| Formula | Space group | Functional | Plasmonic quality −ε1/ε2 at 633 nm |
|---|---|---|---|
| CoSc2Au | P4/mmm | ML-r2SCAN | 0.03 |
| Ge2ZnPt2 | P-3m1, trigonal | ML-r2SCAN | 0.07 |
| ZrW14Cu | Cmmm, orthorhombic | ML-r2SCAN | 0.08 |
| Zr9Cu2 | I41/amd | ML-r2SCAN | 0.30 |
| La4In5As2 | P2/m | ML-r2SCAN | 0.08 |
| CaLa9Ga10Sn10 | P-3 | ML-r2SCAN | 0.03 |
| Sr2TiZn3 | Fmmm, orthorhombic | ML-r2SCAN | 0.47 |
| Ca2Ag3W4In | P-4m2, tetragonal | ML-r2SCAN | 0.07 |